Rough figures, taken from calculations and perturbed at random

Formula  Symmetry  System  Functional  Remark  Result
4H-SiC  -  titanium–oxygen complex (Ti_{Si}–O_{i})  approximate HSE  -  pair binding energy (isolated defects minus complex) for Ti_{Si}⁰ + O_{i}⁺ -> (Ti_{Si}–O_{i})⁺ 0.94 eV
sapphire (Al2O3)  -  magnesium–titanium complex (MgAl–TiAl)  approximate HSE  -  pair binding energy (isolated defects minus complex) for Mg_{Al}⁰ + Ti_{Al}⁺ -> (Mg_{Al}–Ti_{Al})⁺ 0.63 eV
baddeleyite-type HfO2  -  tin–vacancy complex (SnHf–VHf)  approximate HSE  some electrons of Sn_Hf–v_Hf(-6) may be the host's own; Sn_Hf–v_Hf(-6) may not be converged; Sn_Hf–v_Hf can rearrange into a lower defect; the host may rearrange around Sn_Hf–v_Hf(-6); v_Hf(-4) may not be converged  pair binding energy (isolated defects minus complex) for Sn_{Hf}²⁻ + V_{Hf}⁴⁻ -> (Sn_{Hf}–V_{Hf})⁶⁻ -0.9 eV
HfZrO4  Pc  Ga on Hf's site next to Mg on Hf's site, an ordered alloy  approximate HSE  the host may rearrange around Ga_Hf–Mg_Hf(0); the host may rearrange around Mg_Hf(0)  pair binding energy (isolated defects minus complex) for Ga_{Hf}⁰ + Mg_{Hf}⁰ -> (Ga_{Hf}–Mg_{Hf})⁰ 0.56 eV
diamond cubic Si  Fd-3m  P on Si's site next to S on Si's site  approximate HSE  -  pair binding energy (isolated defects minus complex) for P_{Si}⁺ + S_{Si}⁰ -> (P_{Si}–S_{Si})⁺ 1.38 eV
monoclinic ZrO2  -  titanium–oxygen complex (Ti_{Zr}–O_{i})  approximate HSE  -  pair binding energy (isolated defects minus complex) for Ti_{Zr}⁰ + O_{i}⁰ -> (Ti_{Zr}–O_{i})⁰ -0.16 eV